# Properties predicted by machine learning for known or invented materials (not calculations)

Ba2Sr2(PO4)2(TeO3) (space group Amm2) by ML-r2SCAN → elastic constant (C44) 29.3 GPa